At the ML-r2SCAN+rVV10 with HSE06 band edges level, the cubic SrO(100)/cubic Rb₂S(110) heterointerface, fit 2 shows a valence-band offset (SrO minus Rb₂S) of -0.6 eV.